Calculated results with some random noise added

With approximate HSE06, we obtain for the (Sn_Si–Cᵢ) defect complex in Si a binding energy (positive if they attract) (Sn_Si(0) + C_i(-1) → Sn_Si–C_i(-1)) of 0.7 eV.
With approximate HSE06, we obtain for O on N's site next to Si on B's site in h-BN [P63/mmc] a binding energy (positive if they attract) (O_N(+1) + Si_B(+1) → O_N–Si_B(+2)) of -1.1 eV.